{"formula": "Be2BPN4", "sg": "No. 7", "xc": "ML-HSE", "estimated band gap [eV]": 6.99}
{"formula": "Ag8PbMg16CdGa6S32", "sg": "No. 16", "xc": "ML-HSE", "estimated band gap [eV]": 1.58}
{"formula": "Rb2SrPb2UO9", "sg": "No. 164", "xc": "ML-HSE", "estimated band gap [eV]": 2.46}
{"formula": "BaVSe4", "sg": "No. 7", "xc": "ML-GW (G₀W₀@HSE06)", "estimated band gap [eV]": 1.46}